At the ML-r²SCAN level, BaPd4As3 [P4/mmm] shows an elastic constant (C66) of 19.3 GPa.
At the ML-r²SCAN+U level, W$_3$Sn$_3$Nb$_2$O$_{16}$ [P1, No. 1] shows an elastic constant (C66) of 52.5 GPa.
According to ML-r²SCAN+U, BaY2NiO5 [Pnma] has an elastic constant (C66) of 61.6 GPa.
According to ML-r²SCAN, In7Nb3O15 [P2221] has an elastic constant (C66) of 53.3 GPa.
At the ML-r²SCAN+rVV10 level, Mn$_2$V$_3$NiAg$_6$S$_{12}$ [P$\bar{4}$2m, No. 111] shows an elastic constant (C66) of 15.7 GPa.
At the ML-r²SCAN level, Y$_4$Ni$_2$Sn$_5$ [C2/m, No. 12] shows an elastic constant (C66) of 45.6 GPa.
At the ML-r²SCAN level, Ba$_2$Zr$_2$MnAl$_5$Ga$_4$ [P1, No. 1] shows an elastic constant (C66) of 49.6 GPa.
At the ML-r²SCAN level, Y$_2$BiSb$_6$Pt$_8$Rh [Amm2, No. 38] shows an elastic constant (C66) of 35.1 GPa.
According to ML-r²SCAN, NaS$_2$ [P2$_1$/c, No. 14] has an elastic constant (C66) of 11.4 GPa.
At the ML-r²SCAN+rVV10 level, K$_2$PbCl$_4$ [P4/mmm, No. 123] shows an elastic constant (C66) of 10.4 GPa.
At the ML-r²SCAN level, YPt$_4$Ti [Cmmm, No. 65] shows an elastic constant (C66) of 75.0 GPa.
At the ML-r²SCAN+rVV10 level, RbHg6Se4Br5 [I4/m] shows an elastic constant (C66) of 8.4 GPa.
According to ML-r²SCAN, VW$_2$C$_2$ [P4/mbm, No. 127] has an elastic constant (C66) of 209.7 GPa.
At the ML-r²SCAN level, PtO(SeO$_4$) [C2/c, No. 15] shows an elastic constant (C66) of 33.7 GPa.
At the ML-r²SCAN level, Ca$_2$PtAuN [P4/mmm, No. 123] shows an elastic constant (C66) of 25.7 GPa.
At the ML-r²SCAN+rVV10 level, Sc$_2$MgBi$_4$ [P$\bar{4}$m2, No. 115] shows an elastic constant (C66) of 42.1 GPa.
At the ML-r²SCAN level, Na6ZnSn2 [C2/m] shows an elastic constant (C66) of 10.9 GPa.
At the ML-r²SCAN level, TiNiRhGe [I$\bar{4}$m2, No. 119] shows an elastic constant (C66) of 123.8 GPa.
According to ML-r²SCAN, ordered Sr$_{3.5}$Ca$_{1.5}$Ta$_8$V$_3$ [P4/mmm, No. 123] has an elastic constant (C66) of 31.2 GPa.
At the ML-r²SCAN level, Sc$_3$TaGa$_6$Si$_7$Ni [Pm, No. 6] shows an elastic constant (C66) of 74.1 GPa.
According to ML-r²SCAN, SrRh$_5$As$_2$ [Immm, No. 71] has an elastic constant (C66) of 66.7 GPa.
According to ML-r²SCAN+U+rVV10, CoOBr [Pmmn, No. 59] has an elastic constant (C66) of 70.2 GPa.
According to ML-r²SCAN, U$_3$Co$_4$Si$_4$ [Immm, No. 71] has an elastic constant (C66) of 85.9 GPa.
According to ML-r²SCAN, Ti$_2$CoGe$_2$ [C2/m, No. 12] has an elastic constant (C66) of 90.3 GPa.
According to ML-r²SCAN, Al$_4$Ga$_4$SiRu$_2$ [C2/c, No. 15] has an elastic constant (C66) of 65.3 GPa.
At the ML-r²SCAN level, InLaMg$_2$Ru [P4/mmm, No. 123] shows an elastic constant (C66) of 25.1 GPa.
At the ML-r²SCAN level, BaHfTaCuSi [Cm, No. 8] shows an elastic constant (C66) of 42.9 GPa.
At the ML-r²SCAN level, Mg$_5$PdAg [P4/mmm, No. 123] shows an elastic constant (C66) of 27.6 GPa.
At the ML-r²SCAN level, SrSe2 [C2/c] shows an elastic constant (C66) of 20.0 GPa.
According to ML-r²SCAN+rVV10, CeAuO [P4/nmm, No. 129] has an elastic constant (C66) of 51.5 GPa.
According to ML-r²SCAN+U, Zr2YCu2MnO7 [Ima2] has an elastic constant (C66) of 56.3 GPa.
At the ML-r²SCAN+rVV10 level, Rb$_2$MgCl$_4$ [Pna2$_1$, No. 33] shows an elastic constant (C66) of 9.6 GPa.